Estimates, from a fitted model

For each compound: ML-estimated Debye temperature [K]; ML-estimated rigidity modulus [GPa]; ML-estimated indentation hardness [gigapascals]; ML-estimated atomic volume Ω [Å³]
NbS4: 222 13 1.86 22
ScCu3: 333 42 2.87 14.0
Yb2B10Ni: 632 120 23.9 9.3
SrNiSe2 (P4/nmm, No. 129): 241 22 2.20 23
Ce3Sb2Te3 (R-3m, No. 166): 198 28 2.31 31
Ba11Zn3Te2Pt3O24: 319 43 5.6 15.6
Ge2As2Se5: 211 20 1.18 24
Ca3.03Tb0.97Bi3: 193 25 1.94 32
Ho2CO: 417 90 12.1 15.5
LuMo2Sn: 280 63 5.2 18.9
ZnBiIrO (P4/nmm, No. 129): 187 31 3.54 17.3
Zn0.56Rh0.44: 355 66 3.81 13.9
CaRu2B2O8: 508 64 11.9 10.6
CdAg2Au4O4: 152 16 1.96 16.1
In2TeNi3Se2: 212 25 3.08 19.7
Nb2SnS3: 309 47 3.75 19.3
TaWSi: 390 140 14.8 15.1
Cu4LuNi: 308 51 5.7 13.9
MgNi10As6: 330 49 4.93 13.2
La8Yb6Pr: 135 14 0.497 39
GdOs2Ge2: 272 67 5.7 17.7
Ti0.67Cr0.33B2: 1097 240 25.5 8.3
N2AsB0.09C0.91: 278 14 3.44 15.5
ScSi2Ag2: 359 52 4.20 17.1